Estimated by a model fitted to DFT

[ML-estimated HSE06] Cu2O (Pn-3m), Ti occupying one Cu site and an extra C atom between lattice sites side by side: complex binding energy for total charge +1 = 0.69 eV
[surrogate HSE06] InGaZnO4 (P2/m), As_In-V_Ga complex, an ordered alloy: binding energy (positive if they attract) (As_In(+2) + v_Ga(0) → As_In–v_Ga(+2)) = 0.39 eV
[ML-predicted HSE06] rutile SnO2, Ti_Sn-Li_i complex: binding energy (attraction positive) for Ti_Sn(0) + Li_i(+1) → Ti_Sn–Li_i(+1) = 0.2 eV
[ML-HSE06] Hf0.5Zr0.5O2 in hafnia's polar orthorhombic form, with Hf and Zr in alternate (001) planes, O_i defect immediately neighbouring one La atom in place of a host Hf atom: binding energy (positive if they attract) (La_Hf(0) + O_i(+2) → La_Hf–O_i(+2)) = 0.87 eV
[estimated HSE06] zircon (ZrSiO4), nearest-neighbour configuration of As on the Si sublattice and one I atom in place of a host O atom: binding energy for As_Si(-1) + I_O(-1) → As_Si–I_O(-2) = 1.12 eV
[surrogate HSE06] α-Al2O3 (R-3c), Mn atom occupying an Al site next to substitutional Zr on the Al sublattice: association energy for Mn_Al(+2) + Zr_Al(+1) → Mn_Al–Zr_Al(+3) = -0.66 eV
[ML-HSE06] zinc-blende InP, potassium atom occupying an indium site beside chlorine substituting for phosphorus: binding energy associated with Cl_P(+2) + K_In(-2) → Cl_P–K_In(0) = 1.99 eV
[estimated HSE06] zinc-blende AlAs, C on As's site next to Ti on Al's site: reaction energy gain for C_As(-1) + Ti_Al(0) → C_As–Ti_Al(-1) = 0.1 eV
[ML-estimated HSE06] beta-Si3N4, Re on Si's site next to interstitial O: energy gain upon Re_Si(0) + O_i(-2) → Re_Si–O_i(-2) = 0.92 eV
[ML-predicted HSE06] zinc-blende GaAs (F-43m), Se_As substitution paired with a Si_Ga substitution: binding energy for Se_As(+1) + Si_Ga(+1) → Se_As–Si_Ga(+2) = -0.57 eV
[surrogate HSE06] CuAu-I ordered InGaAs2 (P-4m2), complex of the La-on-In substitution and the C_i defect at nearest-neighbour separation, an ordered alloy: energy lowering upon pairing, La_In(0) + C_i(+2) → La_In–C_i(+2) = 0.33 eV
[estimated HSE06] monoclinic HfO2 (P21/c), Te_O-C_i complex: association energy for Te_O(+2) + C_i(+4) → Te_O–C_i(+6) = -0.81 eV
[surrogate HSE06] diamond (C), 1NN complex of Te occupying one C site with Mg occupying one C site: Fermi-level-dependent binding energy at the valence band's top = 2.93 eV
[ML-estimated HSE06] tetragonal SrTiO3 (I4/mcm), Na_Sr substitution next to P at a Sr site: binding energy (positive if they attract) (Na_Sr(-1) + P_Sr(+1) → Na_Sr–P_Sr(0)) = 0.05 eV
[ML-estimated HSE06] zinc-blende SiGe, Pd-on-Ge substitution immediately neighbouring S occupying one Si site, an ordered alloy: neutral binding energy = 1.79 eV
[ML-estimated HSE06] 4H-SiC, B on C's site next to Se on Si's site: fixed-charge binding energy (q = +1) = 2.13 eV
[estimated HSE06] alpha-quartz GeO2 (P3121), Ga on Ge's site next to Y on Ge's site: binding energy for E_F pinned at the conduction band's bottom = -0.77 eV
[estimated HSE06] silicon, Cu_Si substitution paired with Ge in place of one Si atom: binding energy (positive if they attract) (between neutral defects) = 0.1 eV
[ML-predicted HSE06] cubic Y2O3 (Ia-3), nearest-neighbour configuration of a single C atom replacing Y and the O_i defect: fixed-charge binding energy for C_Y(+1) + O_i(-2) → C_Y–O_i(-1) = 1.36 eV
[ML-predicted HSE06] zinc-blende ZnSe (F-43m), nearest-neighbour pair of the N-on-Se substitution and interstitial Cr: neutral complex dissociation energy = 2.57 eV
[ML-estimated HSE06] wurtzite AlN (P63mc), Ni in place of one Al atom beside a Mg_Al substitution: neutral-state association energy = 0.44 eV
[ML-estimated HSE06] MgO (Fm-3m), Sc_Mg-Y_Mg complex: binding energy at E_F = the valence band's top = -0.46 eV
[ML-estimated HSE06] β-Ga2O3 (C2/m), first-neighbour pair formed by the Ga_i defect and a single Sr atom replacing Ga: binding energy (positive if they attract) (Sr_Ga(-1) + Ga_i(+3) → Sr_Ga–Ga_i(+2)) = 1.67 eV
[surrogate HSE06] α-quartz SiO2, single O interstitial next to Al at a site normally held by Si: fixed-charge binding energy (q = -1) = 0.21 eV